A machine-learned model estimated all of the following values to approximate the stated functional; they are not calculations or measurements. Some random noise has been added.

Going by ML-r2SCAN, the segregation energy (dopant energy at the best interface site minus that inside the semiconductor) for interstitial Cu at an interface site in the Sn/Si(001) stack (remark: an idealized interface) should be -1.5 eV.
As for a substitutional Zn atom at an interface site in the PdGa5/Si(001) stack (remark: an idealized interface), the segregation energy (negative when the best interface site is more stable than a site inside the semiconductor) with ML-r2SCAN comes out at -2.08 eV.
With exchange and correlation described by ML-r2SCAN, the segregation energy (minimum dopant energy over interface sites minus its energy within the semiconductor) for a substitutional As atom in the interfacial region of ScSi/Ge(001) (remark: an idealized interface) is -1.15 eV.
At the ML-r2SCAN level, the segregation energy for CuGa2 on Si(111) with interstitial Ta at the interface (remark: an idealized interface) is -1.9 eV.
For TiIr on Si(110) with one Nb atom in an interstitial position at the interface (remark: an idealized interface), the interfacial segregation energy (energy at the preferred interface site, taking the semiconductor interior as zero) expected from ML-r2SCAN is -1.9 eV.
Entry for the Ti_i defect at the buried interface of Ag-covered Si(110) (remark: an idealized interface): ML-r2SCAN interfacial segregation energy = -2.1 eV.
ML-r2SCAN puts the interface segregation energy (lowest-energy interface site minus semiconductor bulk site) for the Mn_i defect at the interface between Nb and SiGe(110) (remark: an idealized interface) at -2.5 eV.
The solute segregation energy (energy with the dopant at its preferred interface site less that with it in the semiconductor) obtained with ML-r2SCAN for one H atom in an interstitial position at the buried interface of amorphous ErLaO3-covered Si(001) (remark: an idealized interface; a learned potential made the glass) is about -1.81 eV.
[ML-r2SCAN] The segregation energy (final minus initial energy as the dopant leaves the semiconductor interior for the best interface site) for one Sc atom in an interstitial position at the Ge(001) face beneath a layer of Pd (remark: an idealized interface) is about -2.2 eV.
Method: ML-r2SCAN; property: best-site segregation energy (interface minus semiconductor interior); structure: an interface between Pt2Si (ThH2 type) and Si(110) containing Se on the Si sublattice (remark: an idealized interface); value: -2.07 eV.
As for an interstitial N atom at an interface site in the YPt3 (relaxed from COD 1537937)/Ge(111) stack (remark: an idealized interface), the interfacial segregation energy (energy at the preferred interface site, taking the semiconductor interior as zero) with ML-r2SCAN comes out at -1.9 eV.
ML-r2SCAN predicts the solute segregation energy (energy with the dopant at its preferred interface site less that with it in the semiconductor) for an extra Cr atom between lattice sites at the interface between Ga and Si(110) (remark: an idealized interface) to be -1.7 eV.
For an extra Mo atom between lattice sites at the interface between Mo3Ge (A15) and Si(111) (remark: an idealized interface), we find the ML-r2SCAN segregation energy per atom (most stable interface position minus a position inside the semiconductor) to be -2.7 eV.
Within the ML-r2SCAN approximation, the interface segregation energy for an extra Cr atom between lattice sites at the buried interface of Lu-covered Si(111) (remark: an idealized interface) takes the value -2.4 eV.
